Surrogate-model predictions

P-3m1 TiTe2(0001) on Pmmn CuTe(001) by ML-r2SCAN+rVV10 -> work of separation 0.27 J m-2
Fd-3m ScNi2(110) on I41md NbP(001) by ML-r2SCAN+rVV10 -> work of separation 4.61 J m-2
Fm-3m Ag(111) on I4/mmm Rb2HgO2(001) by ML-r2SCAN+rVV10 (remark: this method failed a lab check: work of separation) -> work of separation 0.33 J m-2
I41md NbP(001) on P41212 TeO2(101) by ML-r2SCAN+rVV10 (remark: this method failed a lab check: work of separation) -> work of separation 3.42 J m-2
Cs₂ZrCl₆ (110)/RuIn₃ (101) stack by ML-r2SCAN+rVV10 -> work of separation 0.48 J m-2
Ti₈C₅ (011̄2)/LiGa (110) stack by ML-r2SCAN+rVV10 -> work of separation 1.77 J m-2
In (101)/BiO₂ (100) stack by ML-r2SCAN+rVV10 (remark: this method failed a lab check: work of separation) -> work of separation 1.92 J m-2
P6222 TaGe2(0001) on I4/mmm Pa(101) by ML-r2SCAN+rVV10 -> work of separation 3.59 J m-2
Pm-3m TbHg(100) on R-3m KErTe2(0001) by ML-r2SCAN+rVV10 (remark: this method failed a lab check: work of separation) -> work of separation 0.92 J m-2
Ag₂F (101̄0)/CuAl₂ (110) stack by ML-r2SCAN+rVV10 -> work of separation 2.47 J m-2
ZnAs (010)/NaInS₂ (101̄4) stack by ML-r2SCAN+rVV10 -> work of separation 0.61 J m-2
SrF₂ (111)/trigonal Pr₂O₃ (011̄1) stack by ML-r2SCAN+rVV10 -> work of separation 0.92 J m-2
MoSi₂ (110)/hexagonal C (0001) stack by ML-r2SCAN+rVV10 -> work of separation 0.49 J m-2
Ni₃S₂ (101̄1)/SrTiO₃ (100) stack by ML-r2SCAN+rVV10 (remark: this method failed a lab check: work of separation) -> work of separation 1.2 J m-2
Pm-3n Cr3Si(110) on P63/mmc Nb2GaC(10-10) by ML-r2SCAN+rVV10 -> work of separation 4.22 J m-2
ScSe (100)/Pd₃Sn (100) stack by ML-r2SCAN+rVV10 -> work of separation 2.61 J m-2
PtCoO₂ (0001)/SrS (100) stack by ML-r2SCAN+rVV10 (remark: this method failed a lab check: work of separation) -> work of separation 2.22 J m-2
LaGa₂ (101̄2)/YAg (110) stack by ML-r2SCAN+rVV10 -> work of separation 2.09 J m-2
P42/mnm Ti2N(110) on Im-3m K(110) by ML-r2SCAN+rVV10 -> work of separation 0.85 J m-2
F-43m NiMnSb(111) on R-3m Y2C(0001) by ML-r2SCAN+rVV10 -> work of separation 2.49 J m-2
Ba₂Nb₅O₉ (001)/rhombohedral InSe (0001) stack by ML-r2SCAN+rVV10 (remark: this method failed a lab check: work of separation) -> work of separation 0.84 J m-2
I-42d ZnGeP2(110) on Fd-3m C(110) by ML-r2SCAN+rVV10 -> work of separation 2.38 J m-2
R-3m CuAlO2(01-12) on Pm-3m UO3(110) by ML-r2SCAN+rVV10 -> work of separation 1.16 J m-2
ZrSi₂ (010)/CdCN₂ (011̄2) stack by ML-r2SCAN+rVV10 (remark: this method failed a lab check: work of separation) -> work of separation 1.63 J m-2